{"compound": "yttrium palladium boride Y2Pd6B", "space_group": "R-3m", "method": "ML-r²SCAN", "bulk modulus [GPa]": 145}
{"compound": "scandium hafnium nitride ScHfN2", "space_group": "P63/mmc", "system": "(10-10) slab", "method": "ML-r²SCAN", "adsorption energy E_ads of C at the r2SCAN level [eV]": 2.37}
{"compound": "amorphous Al0.86C0.08H0.06 (ρ = 2.095 g/cm³)", "method": "ML-r²SCAN", "remark": "a learned potential made the glass", "low-frequency dielectric constant": 15.2}
{"compound": "Sr2NbHfO6", "space_group": "P4/mmm", "method": "ML-r²SCAN+U", "predicted band gap [eV]": 0.00}
{"compound": "CaAl14Hg7As15P", "space_group": "P63/mmc", "method": "ML-r²SCAN", "hole eff. mass [m_e]": 0.58}
{"compound": "tungsten molybdenum rhenium carbide WMo6Re2C9", "space_group": "P-6m2", "system": "(20-21) slab", "method": "ML-r²SCAN", "specific surface energy [J/m²]": 3.59}
{"compound": "PtTe2 monolayer/NbS2 interface", "method": "ML-r²SCAN+rVV10 with HSE06 band edges", "remark": "this method failed a lab check", "electron barrier height [eV]": 1.03}
{"compound": "yttrium gallium oxide YGaO3", "space_group": "Pnma", "system": "Mg-for-Y substitution", "method": "ML-HSE06", "remark": "further charges may be stable", "(0/-) level relative to the valence band maximum [eV]": 0.72}